Properties predicted by machine learning (not first-principles results).

With ML-r2SCAN shifted to the HSE06 gap, we obtain for MgCd2S3 (space group No. 44) an absorption coefficient at 589 nm from direct transitions of 0.0 per μm.
Calculations on AuAg2PS4 (space group No. 42) with ML-r2SCAN shifted to the HSE06 gap yield an absorption coefficient at 589 nm from direct transitions of 0.1 per μm.
Calculations on GaSeI (space group No. 29) with ML-r2SCAN+rVV10 shifted to the HSE06 gap yield an absorption coefficient at 589 nm from direct transitions of 0.0 per μm.
Calculations on Li2NiO4H4 (space group No. 1) with ML-r2SCAN shifted to the HSE06 gap yield an absorption coefficient at 589 nm from direct transitions of 0.0 per μm.
With ML-r2SCAN shifted to the HSE06 gap with spin–orbit coupling, we obtain for TlCs3Br6 (space group No. 14) an absorption coefficient at 589 nm from direct transitions of 0.0 per μm.
With ML-r2SCAN+rVV10 shifted to the HSE06 gap, we obtain for Y4CaS7 (space group No. 8) an absorption coefficient at 589 nm from direct transitions of 0.0 per μm.
With ML-r2SCAN+rVV10 shifted to the HSE06 gap, we obtain for Be4MgSe3S2 (space group No. 36) an absorption coefficient at 589 nm from direct transitions of 0.0 per μm.
Calculations on BiAsS3 (space group No. 11) with ML-r2SCAN+rVV10 shifted to the HSE06 gap yield an absorption coefficient at 589 nm from direct transitions of 12.5 per μm.
Calculations on K4V2O19S4 (space group No. 2) with ML-r2SCAN shifted to the HSE06 gap yield an absorption coefficient at 589 nm from direct transitions of 0.0 per μm.
Calculations on C2H8Cl3MnP (space group P21/c) with ML-r2SCAN+rVV10 shifted to the HSE06 gap yield an absorption coefficient at 589 nm from direct transitions of 0.0 per μm.
With ML-r2SCAN shifted to the HSE06 gap with spin–orbit coupling, we obtain for Bi2Ca2Rb11Br12F9 (space group No. 60) an absorption coefficient at 589 nm from direct transitions of 0.0 per μm.
Calculations on KDyS2 (space group P63/mmc) with ML-r2SCAN+rVV10 shifted to the HSE06 gap yield an absorption coefficient at 589 nm from direct transitions of 0.0 per μm.